Estimated by a model fitted to DFT

crystal	functional	remark	work of separation [J m-2]
hexagonal Ti2AlC(0001) grown on orthorhombic Ag3PSe4(010)	ML-r2SCAN+rVV10	this method failed a lab check: work of separation	3.13